crystal & symmetry & functional & remark & highest zone-center phonon [cm⁻¹] \\
\hline
NaSmO2 & Imma & ML-r²SCAN & without LO-TO splitting & 488 \\